These calculated values have been blurred a little, so none is exact.

Based on approximate HSE06, the binding energy (positive if they attract) (between neutral defects) for the vacancy-Sn pair (V_As–Sn_In) in CuAu-type InGaAs2 (ordered alloy) is estimated at about 0.05 eV.
For the vacancy-O pair (V_B–O_N) in h-BN (remark: v_B can rearrange into a lower defect), we find the approximate HSE06 binding energy (positive if they attract) (between neutral defects) to be 6.29 eV.
Note on the vacancy-Li pair (V_O–Li_Mg) in MgO: binding energy (positive if they attract) (between neutral defects) with approximate HSE06 is about 3.32 eV.
The table lists the approximate HSE06 binding energy (positive if they attract) (between neutral defects) for the H-Sn pair (H_i–Sn_Ga) in beta-Ga2O3 as -0.25 eV.
As for the Zr-Ca pair (Zr_Al–Ca_Al) in α-Al2O3, the binding energy (positive if they attract) (between neutral defects) with approximate HSE06 comes out at about 6.3 eV.
Question: For the vacancy-Nb pair (V_Zr–Nb_Zr) in monoclinic ZrO2 (P2_1/c) (remark: the host may rearrange around Nb_Zr–v_Zr(0); the host may rearrange around v_Zr(0); v_Zr can rearrange into a lower defect), what is the binding energy (positive if they attract) (between neutral defects) in approximate HSE06? Answer: 2.6 eV.
Approximate HSE06 puts the binding energy (positive if they attract) (between neutral defects) for F on O's site next to N on O's site in HfZrO4 (Pc, an ordered alloy) at about 3.64 eV.
For the binding energy (positive if they attract) (between neutral defects) for the Al-Al pair (Al_Zn–Al_Zn) in ZnO, the approximate HSE06 value is -0.5 eV.
Approximate HSE06 | the S-La pair (S_O–La_Hf) in monoclinic HfO2 (P2_1/c) (remark: a level of La_Hf–S_O may be missing) | binding energy (positive if they attract) (between neutral defects) | about 1.5 eV
What does approximate HSE06 give for the binding energy (positive if they attract) (between neutral defects) of the H-Li pair (H_i–Li_Zn) in InGaZnO4 (P2/m, ordered alloy)? 3.24 eV.
Question: For the Hf-As pair (Hf_Si–As_Si) in α-quartz SiO2 (P3_221), what is the binding energy (positive if they attract) (between neutral defects) in approximate HSE06? Answer: about 0.70 eV.
According to approximate HSE06, the binding energy (positive if they attract) (between neutral defects) for In on Ga's site next to Si on Ga's site in wurtzite GaN (P63mc) equals 0.20 eV.
Checked the approximate HSE06 binding energy (positive if they attract) (between neutral defects) for the Te-As pair (Te_As–As_Ga) in GaAs and got about 0.43 eV.
Within the approximate HSE06 approximation, the binding energy (positive if they attract) (between neutral defects) for the H-S pair (H_i–S_Ge) in Ge takes the value 1.45 eV.
